Approximate values from a learned model for materials that may not exist

With ML-r2SCAN+U, we obtain for magnesium nickel palladium oxide (MgNiPdO4) (No. 74) (absolute temperature 300 K) an isotopically pure lattice thermal conductivity of 34 W/(m K).
With ML-r²SCAN, we obtain for strontium calcium yttrium oxide (SrCa3Y2O7) (No. 146) (absolute temperature 300 K) an isotopically pure lattice thermal conductivity of 5 W/(m K).
With ML-r2SCAN+rVV10, we obtain for Si6As7P (C2) (temperature: 300) a mean lattice thermal conductivity with one isotope of each element at 300 K by the Boltzmann equation in r2SCAN of 26 W/(m K).
Calculations on Be3GeSb2Te2 (No. 115) (temperature: 300) with ML-r2SCAN+rVV10 yield a mean lattice thermal conductivity with one isotope of each element at 300 K by the Boltzmann equation in r2SCAN of 64 W/(m K).
Calculations on Bi2DyO4I (No. 123) (absolute temperature 300 K) with ML-r²SCAN yield an isotopically pure lattice thermal conductivity of 6 W/(m K).
Calculations on lithium gold zirconium telluride (LiAu3ZrTe4) (No. 119) (temperature: 300) with ML-r2SCAN+rVV10 yield a mean lattice thermal conductivity with one isotope of each element at 300 K by the Boltzmann equation in r2SCAN of 0.7 W/(m K).
Calculations on CoFe3Y2B6O18 (No. 19) (absolute temperature 300 K) with ML-r2SCAN+U yield an isotopically pure lattice thermal conductivity of 5 W/(m K).
With ML-r²SCAN, we obtain for lanthanum zirconium fluoride (LaZrF7) (No. 4) (absolute temperature 300 K) an isotopically pure lattice thermal conductivity of 0.8 W/(m K).
Calculations on Al12MgSi4O27 (No. 147) (absolute temperature 300 K) with ML-r²SCAN yield an isotopically pure lattice thermal conductivity of 18 W/(m K).
With ML-r²SCAN, we obtain for InTi2B3O10 (No. 14) (absolute temperature 300 K) an isotopically pure lattice thermal conductivity of 8 W/(m K).
Calculations on TaBiCaSrO6 (No. 146) (temperature: 300) with ML-r²SCAN yield a mean lattice thermal conductivity with one isotope of each element at 300 K by the Boltzmann equation in r2SCAN of 2.2 W/(m K).
Calculations on sodium tungsten nitride (Na6WN4) (No. 137) (absolute temperature 300 K) with ML-r²SCAN yield an isotopically pure lattice thermal conductivity of 4 W/(m K).